A fitted model's guesses for known or invented materials (not simulated directly).

monoclinic Zn2Ba2P2O (space group C2), at 300 K
functional: ML-DFT-r2SCAN
isotopically pure κph: 2.65 W/m-K

orthorhombic Sr2Sn(101) covered by cubic NaBr(100)
functional: ML-r²SCAN+rVV10
remark: this method failed a lab check
work of separation per unit area: 0.46 J/m^2

junction between PbGe0.75Hf0.25O3 and LaLu0.25Al0.75O3, pseudomorphic on Ca0.5Pb0.5Zr0.5Ge0.5O3(001)
functional: an ML model of a dielectric-dependent hybrid + SOC
remark: this method failed a lab check
hole barrier from the first layer into the second layer: 0.51 eV

BaCo2O3 (space group Fdd2)
functional: ML-r²SCAN+U
bulk elastic modulus: 92 GPa

a-Al-Pb-O (cation ratio Al:Pb = 61:39)
functional: ML-r²SCAN+rVV10
remark: a learned potential made the glass
Young's modulus of elasticity: 61 GPa

a-Se-S-Si (26 at.% S and 21 at.% Si, balance Se)
functional: ML-r²SCAN+D3
remark: a learned potential made the glass
energy of formation (E_form): -0.29 eV/atom

rhombohedral Au6NbMn4Ta3 (space group R-3m)
functional: ML-DFT-r2SCAN
elastic shear modulus: 47.1 GPa

tetragonal BaCu4TiO17As4 (space group P42_12), at 300 K
functional: ML-DFT-r2SCAN
isotopically pure κph: 2.01 W/m-K

orthorhombic BiTiAgS4 (space group Imma)
functional: ML-DFT-HSE06
estimated electronic band gap: 0.86 eV

monoclinic Mn2Mg2CaRb7I17 (space group P2_1)
functional: ML-r²SCAN+U+rVV10
effective mass (holes): 4.9 m_e

monoclinic RuSi (space group C2/m)
functional: ML-DFT-r2SCAN
elastic shear modulus: 116 GPa

YPd3/AlN(0001) contact
functional: ML-r²SCAN with HSE06 band edges
remark: this method failed a lab check
electron barrier height: 2.81 eV

monoclinic GdLa4O7 (space group Cm), interstitial Gd (Gd_i) diffusion, ion charge: 2, path: the easiest
functional: ML-r²SCAN on a learned potential's paths
migration barrier Em: 1.47 eV

GaSb/In0.625Ga0.375As0.5Sb0.5 on Si(001)
functional: ML-HSE06 + SOC
remark: this method failed a lab check
hole barrier from the first layer into the second layer: 0.29 eV

amorphous Y0.8Sr0.2O1.4 on InSb
functional: ML-r²SCAN with hybrid band edges
remark: a learned potential made the glass; this method failed a lab check
electron barrier from the semiconductor into the insulator: 2.88 eV

In0.5625Al0.4375As0.75Sb0.25/In0.625Ga0.375As0.5Sb0.5 on InP(110)
functional: ML-HSE06 + SOC
remark: this method failed a lab check
electron barrier from the first layer into the second layer: -0.24 eV